A fitted model's guesses for known or invented materials

Crystal & Space group & System & Method & DFT-RPBE adsorption energy E$_{ads}$ of N [eV] \\
\hline
Zr2SiC & P63/mmc & (10-10) surface & ML-RPBE & -1.41 \\